Estimates, from a fitted model

Each compound, then its ML-estimated band gap [eV]
SnO1.58Se0.42: 2.32
Sr₀.₁₅Ca₀.₈₅IrO₃: 0.23
CsCdP₂.₈₂V₀.₁₈O₉: 3.34
Si₀.₉₅Ge₀.₀₅O₂: 8.18
Rb2Ce3Se2I3O11: 3.00
BiSBr₀.₁₈Cl₀.₈₂: 1.86
Br₃Cu₂Rb: 3.75
Cs₀.₇Rb₀.₃MnP: 1.15
Cl₆Rb₂S: 2.57
F₃Gd₃O₆W: 4.07
CaLaAuO4: 2.39
KSe₂Tb: 3.02
K₂Se₇Tl₃Y₃: 1.89
Bi₃Br₁₅Rb₂Ti: 2.04
Pnnm AsCsS₄Sn: 2.27
As₂CsRbSe₈: 1.89
AlKSe₂: 3.54
SrZnGeSe4: 2.45
As₂BFe₃GaP₃: 0.29
Al₄Ba₅Fe₆O₂₀: 2.82
CsCe2RbSe4: 2.38
In₀.₀₅Al₀.₉₅N: 5.43
Cs₄Hg₀.₉₅Pr₀.₀₅Se₄HO₀.₅: 1.77
Cl₅SiV₂: 2.51
InAs0.08P0.92: 1.27
Ga2S0.24Te2.76: 1.18
K₁.₉Rb₀.₁BaV₂O₇: 3.22
Cs3B6FO10: 6.75
HgAgTaS4: 1.49
Cu₁.₅Ag₀.₅ZnSnS₄: 1.49
Br₆GeRb₂: 2.41
As₄NaS₈Tl₃: 2.05